Q: What does ML-r²SCAN give for InGaAs2(110) contacted by TiNi2Ga?
A: The interfacial energy per unit area (γ_int) is 0.7 J/m2.

Task: estimate the ML-r²SCAN result for In2AsP(110) contacted by ErSi.
Answer: interfacial energy per unit area (γ_int) -0.3 J/m2

Task: estimate the ML-r²SCAN result for BeTe(001) contacted by NbB2.
Answer: interfacial energy per unit area (γ_int) 1.4 J/m2

Task: estimate the ML-r²SCAN result for AlN(0001) contacted by TiPt8.
Answer: interfacial energy per unit area (γ_int) 1.6 J/m2

Task: estimate the ML-r²SCAN result for GaAs(001) contacted by Rh3Se8.
Answer: interfacial energy per unit area (γ_int) 0.6 J/m2

Q: What does ML-r²SCAN give for NiSi2 on InP(001)?
A: The interfacial energy per unit area (γ_int) is 0.8 J/m2.

Q: What does ML-r²SCAN give for ZnO(0001) contacted by HfPd3?
A: The interfacial energy per unit area (γ_int) is 0.1 J/m2.

Task: estimate the ML-r²SCAN result for Ga2AsSb(110) contacted by NbSn2.
Answer: interfacial energy per unit area (γ_int) 0.8 J/m2

Q: What does ML-r²SCAN give for InGaP2(001) contacted by Pd2Ga?
A: The interfacial energy per unit area (γ_int) is 0.8 J/m2.

Q: What does ML-r²SCAN give for PtGe on 6H-SiC(0001)?
A: The interfacial energy per unit area (γ_int) is 1.2 J/m2.

Task: estimate the ML-r²SCAN result for CdSe(10-10) contacted by Ti3Au.
Answer: interfacial energy per unit area (γ_int) 0.0 J/m2

Task: estimate the ML-r²SCAN result for ZnO(10-10) contacted by Nb3Rh.
Answer: interfacial energy per unit area (γ_int) 0.4 J/m2

Q: What does ML-r²SCAN give for AlGaAs2(001) contacted by TiSi?
A: The interfacial energy per unit area (γ_int) is 0.9 J/m2.

Task: estimate the ML-r²SCAN result for β-Ga2O3(-201) contacted by Ho.
Answer: interfacial energy per unit area (γ_int) -7.0 J/m2

Task: estimate the ML-r²SCAN result for Pt3Sn on In2AsP(110).
Answer: interfacial energy per unit area (γ_int) 0.2 J/m2

Task: estimate the ML-r²SCAN result for Cd2SeTe(110) contacted by K.
Answer: interfacial energy per unit area (γ_int) -2.0 J/m2